| crystal | symmetry | functional | cohesion energy [eV/atom] |
|---|---|---|---|
| Cu2HgBeTe4 | I-42m | ML-r2SCAN+rVV10 | 3.01 |
| Sr2Pd2BiMn | No. 187 | ML-r2SCAN+rVV10 | 3.82 |
| CuRu2O5 | No. 63 | ML-r2SCAN | 4.76 |
| NaSnP | No. 156 | ML-r2SCAN+rVV10 | 3.10 |
| Ca15Sc8Ga5 | No. 10 | ML-r2SCAN | 2.96 |
| Yb3ZrBi5 | No. 187 | ML-r2SCAN | 3.31 |
| Sc2In6N7 | No. 225 | ML-r2SCAN | 4.16 |
| Nb8SbPd13S4 | No. 3 | ML-r2SCAN | 5.14 |
| La3Ir4As4 | No. 71 | ML-r2SCAN+rVV10 | 5.98 |
| ScAlTiO5 | No. 14 | ML-r2SCAN | 6.76 |
| Nb4MoIr2Au2 | P4mm | ML-r2SCAN | 6.13 |
| Pd2Rh3S4 | No. 69 | ML-r2SCAN+rVV10 | 4.69 |
| Rh5Ca2Mg5C6P6 | No. 156 | ML-r2SCAN | 5.02 |
| AlAs2 | No. 12 | ML-r2SCAN+rVV10 | 3.54 |
| La3CoAg2 | No. 65 | ML-r2SCAN | 3.86 |
| CsGdMgTe3 | No. 63 | ML-r2SCAN+rVV10 | 3.82 |